# Machine-learning estimates for known or invented materials

ML-r2SCAN+rVV10 with HSE06 band edges run on C2/m Ga2O3(100) on P63/mmc Sc2O2S(0001), fit 2 finished: barrier height for holes going from Ga2O3 to Sc2O2S = -1.85 eV
ML-r2SCAN+rVV10 with HSE06 band edges run on Pnma SrCaGe(100) on Pm-3m BaSnO3(100) finished: barrier height for holes going from SrCaGe to BaSnO3 = 3.18 eV
ML-r2SCAN+rVV10 with HSE06 band edges run on C2/m AlNbO4(001) on P21/c ZrO2(110) finished: barrier height for holes going from AlNbO4 to ZrO2 = -0.65 eV
ML-r2SCAN+rVV10 with HSE06 band edges run on Fd-3m ZnCr2O4(110) on Fm-3m PbSe(110), fit 2 finished: barrier height for holes going from ZnCr2O4 to PbSe = -1.84 eV
ML-r2SCAN+rVV10 with HSE06 band edges run on cubic SrO(100)/LaOI(001) [P4/nmm] finished: barrier height for holes going from SrO to LaOI = 2.01 eV
ML-r2SCAN+rVV10 with HSE06 band edges run on tetragonal AlInAs2(100) [zincblende (110)]/orthorhombic SrSnO3(001) finished: barrier height for holes going from AlInAs2 to SrSnO3 = 3.22 eV
ML-r2SCAN+rVV10 with HSE06 band edges run on cubic MgAl2O4(100)/tetragonal ZnGeP2(100) finished: barrier height for holes going from MgAl2O4 to ZnGeP2 = -3.67 eV
ML-r2SCAN+rVV10 with HSE06 band edges run on C2/c LiTa3O8(110) on Fm-3m KI(100) finished: barrier height for holes going from LiTa3O8 to KI = -2.34 eV
ML-r2SCAN+rVV10 with HSE06 band edges run on palmierite-type Ba3V2O8(0001)/monoclinic As2Te3(001), lattice match 2 finished: barrier height for holes going from Ba3V2O8 to As2Te3 = -1.66 eV
ML-r2SCAN+rVV10 with HSE06 band edges run on cubic BaF2(110)/SnSe(100) [Pnma] finished: barrier height for holes going from BaF2 to SnSe = -4.51 eV
ML-r2SCAN+rVV10 with HSE06 band edges run on cubic InAs(110)/chalcopyrite AgInTe2(001) finished: barrier height for holes going from InAs to AgInTe2 = -0.15 eV
ML-r2SCAN+rVV10 with HSE06 band edges run on cubic Y3Al5O12(110)/monoclinic Ag2SiS3(10-1) finished: barrier height for holes going from Y3Al5O12 to Ag2SiS3 = -2.04 eV